Every entry in this file is a machine-learned estimate of what the listed functional would return, not a calculated or measured result. Some random noise has been added.

Note on ε-TaN-type TaN(11-20) coated with Al(111), with F at a dose of 5.4e14 cm^-2 at the boundary (remark: not checked against measurements): impurity-modified work of separation with surrogate r2SCAN is 1.3 J/m2.
The surrogate HSE06 value of the pairing energy (isolated neutral defects minus neutral pair, positive if bound) for Ru occupying one Ge site as a nearest neighbour of the Ta_i defect in germanium is 1.8 eV.
The entry for the PtGa2/Ge(111) interface with the Se_Ge substitutional defect (remark: an idealized interface) records the surrogate r2SCAN interfacial dopant segregation energy as about -1.86 eV.
[surrogate HSE06] The neutral-pair binding energy (positive when the pair is more stable than its separate neutral parts) for ZrSiO4 (I41/amd) with Cd on the Zr sublattice sitting right next to Br on the O sublattice is 6.1 eV.
With exchange and correlation described by surrogate r2SCAN, the best-site segregation energy (interface minus semiconductor interior) for an interface between HfMo2 and Si(110) containing one Se atom in place of a host Si atom (remark: an idealized interface) is about -2.5 eV.
The table lists the surrogate r2SCAN dopant segregation energy for B occupying one Si site placed at the CoAl-on-Si(001) interface (remark: an idealized interface) as -0.49 eV.
Evaluating the defect-defect binding energy for one Zn atom in an interstitial position adjacent to Fe on the Si sublattice in SiGe (remark: all defects neutral) with surrogate HSE06 gives 2.1 eV.
Result for a pair of adjacent defects in monolayer WSe2 comprising the Zr adatom and an extra Na atom on the monolayer (remark: all defects neutral), surrogate HSE06 level, binding energy: 2.4 eV.
The attachment energy (one extra neutral interstitial joining a neutral cluster, positive if bound) that surrogate HSE06 assigns to a dopant-vacancy complex of composition P4V in Si (Fd-3m) with the Nb_i defect attached is 1.9 eV.
The pair binding energy (energy of the isolated neutral defects minus that of the neutral pair) for the Pd interstitial adjacent to P at a site normally held by N in bulk hexagonal BN, according to surrogate HSE06, is 1.53 eV.
